Output of a DFT surrogate for possibly hypothetical materials (not simulated directly).

compound	space group	case	method	remark	ionization energy [eV]
(0001) Cr1 O6 Ta1 Ti1 surface	P-31c	from the bulk band edges	ML-r²SCAN+U	-	7.20
(210) H5 N1 O10 P3 Sm1 surface	P-1	from the bulk band edges	ML-r²SCAN	4f levels left out	7.75